Rough figures, taken from calculations and perturbed at random

## diamond cubic Si (Fd-3m), 1NN complex of substitutional Sn on the Si site with a single N atom replacing Si
approximate HSE06 results
binding energy associated with N_Si(-1) + Sn_Si(0) → N_Si–Sn_Si(-1): 0.18 eV

## rutile GeO2, substitutional F on the O sublattice beside a F atom occupying an O site
approximate HSE06 results
complex binding energy with E_F at mid-gap: -0.12 eV

## β-Ga2O3, Mg in place of one Ga atom next to Mg substituting for Ga
approximate HSE06 results
binding energy, neutral complex from neutral partners: -0.16 eV

## wurtzite GaN, nearest-neighbor pair of a N_i interstitial and Ge replacing a Ga atom
approximate HSE06 results
binding energy for all-neutral constituents: 1.55 eV

## o-HfO2 (Pca21), Y in place of one Hf atom
approximate HSE06 results
remark: the host may rearrange around Y_Hf(+1)
+1/0 level, VBM-referenced: 0.6 eV

## InGaZnO4 (P2/m), vacancy left by a missing O atom adjacent to a vacant In site, an ordered alloy
approximate HSE06 results
remark: the host may rearrange around v_In(0)
E_B (neutral): 4.47 eV

## zinc-blende InP (F-43m), indium vacancy
approximate HSE06 results
remark: v_In(0) can rearrange into a lower defect; the host may rearrange around v_In(0); v_In can rearrange into a lower defect
energy of the 0/-1 transition above the valence band top: 0.17 eV

## β-Si3N4, C_N-Ti_Si complex
approximate HSE06 results
binding energy (positive if they attract) (C_N(0) + Ti_Si(0) → C_N–Ti_Si(0)): -0.38 eV

## antiferrodistortive SrTiO3, single Al atom replacing Ti paired with La on the Sr sublattice at nearest-neighbour distance
approximate HSE06 results
remark: sensitive to the host's soft mode; the perfect host can distort, which the reference lacks
binding energy with the Fermi level at mid-gap: -0.06 eV

## zinc-blende AlAs, nearest-neighbor pair of the arsenic vacancy and a C_As substitution
approximate HSE06 results
thermodynamic +2/0 level above the valence band: 0.84 eV

## monoclinic ZrO2, complex of Ca substituting for Zr and Sr substituting for Zr
approximate HSE06 results
remark: the host may rearrange around Ca_Zr–Sr_Zr(-2)
-2/-4 charge-state transition energy above the VBM: 2.45 eV

## La2O3 (P-3m1), interstitial Co with charge 0, hexagonal, unpaired electrons: 1
approximate r2SCAN results
long-range migration barrier (within the (0 0 1) plane): 0.6 eV

## rhombohedral LaAlO3, nearest-neighbour configuration of the O monovacancy and one Hf atom in place of a host Al atom
approximate HSE06 results
pair binding energy at total charge -1: 0.71 eV

## Hf0.5Zr0.5O2 in hafnia's polar orthorhombic form, with Hf and Zr in alternate (001) planes, 1NN complex of C on the O sublattice with Si on the Hf sublattice
approximate HSE06 results
stabilization energy of the pair in C_O(-2) + Si_Hf(0) → C_O–Si_Hf(-2): 0.69 eV

## alpha-Al2O3 (R-3c), vacancy of O next to a vacancy of O
approximate HSE06 results
binding energy (positive if they attract) (v_O(+1) + v_O(+1) → v_O–v_O(+2)): 0.28 eV

## anatase TiO2, Mg on Ti's site next to a vacancy of O
approximate HSE06 results
binding energy of the neutral pair: 5.24 eV

## 2H-WSe2 (P63/mmc), Re_W substitution paired with a H interstitial
approximate HSE06 results
remark: the donor level of Re_W is probably too deep
energy released by the reaction Re_W(+1) + H_i(+1) → Re_W–H_i(+2): -0.72 eV

## bulk hexagonal BN, Be_B-N_B complex
approximate HSE06 results
E_B (neutral): 3.05 eV

## cubic In2O3, Mo occupying one In site with the O interstitial as its nearest neighbour
approximate HSE06 results
binding energy (positive if they attract) (between neutral defects): 2.68 eV

## zinc-blende CdTe, complex of Ag occupying one Cd site and Na substituting for Cd at nearest-neighbour separation
approximate HSE06 results
transition level above valence band (0/-2): 0.88 eV

## LiTaO3, mobile interstitial Pt carrying total charge 0, rhombohedral
approximate HSE06 results
migration energy (along [2 1 1]): 0.53 eV

## wurtzite ZnO, Mg on the Zn sublattice immediately neighbouring substitutional Ag on the Zn site
approximate HSE06 results
transition level below conduction band (0/-1): 1.28 eV

## sinoite (Si2N2O), N occupying one O site and F at a site normally held by O on neighbouring sites
approximate HSE06 results
Fermi-level-dependent binding energy at the valence band's top: -0.24 eV

## bixbyite Sc2O3, P on interstitial sites in the +5 charge state
approximate r2SCAN results
remark: r2SCAN's barrier changed by -0.66 eV from the smaller supercell to the larger, so it may not be converged in the cell's size
long-range migration barrier (in all three dimensions): 2.31 eV